Surrogate-model predictions

P4mm PbTiO3(210) on Fm-3m PbSe(110); surrogate r2SCAN+rVV10; work of separation: 0.8 J m-2
film of H-phase Ti2AlN(10-10) on tetragonal CuInSe2(101); surrogate r2SCAN+rVV10 (remark: this method failed a lab check: work of separation); work of separation: 1.4 J m-2
film of orthorhombic CuSe2(010) on orthorhombic BeSiN2(010); surrogate r2SCAN+rVV10 (remark: this method failed a lab check: work of separation); work of separation: 0.8 J m-2
film of rhombohedral PdCoO2(01-15) on SiO2(001) (P41212); surrogate r2SCAN+rVV10 (remark: this method failed a lab check: work of separation); work of separation: 2 J m-2
film of body-centered cubic Mo(110) on orthorhombic Rb2Se3(010); surrogate r2SCAN+rVV10 (remark: this method failed a lab check: work of separation); work of separation: 2.2 J m-2
film of hexagonal AuSn(10-11) on monoclinic LaNbO4(010); surrogate r2SCAN+rVV10 (remark: this method failed a lab check: work of separation); work of separation: 0.5 J m-2
film of face-centered cubic Au(111) on cubic AuZn(110); surrogate r2SCAN+rVV10; work of separation: 2.4 J m-2
film of rhombohedral KYS2(0001) on rhombohedral RbNdSe2(10-14); surrogate r2SCAN+rVV10; work of separation: 0.4 J m-2
film of β-Co(100) on tetragonal Pd4S(110); surrogate r2SCAN+rVV10; work of separation: 3.5 J m-2
CoAl(110)/anatase-type TiO2(101); surrogate r2SCAN+rVV10 (remark: this method failed a lab check: a work of adhesion's change between two substrates); work of separation: 1.1 J m-2
film of cubic YPt3(100) on hexagonal Ru2B3(10-11); surrogate r2SCAN+rVV10; work of separation: 4.4 J m-2
film of tetragonal SrMoO4(001) on monoclinic HfSe3(001); surrogate r2SCAN+rVV10; work of separation: 0.3 J m-2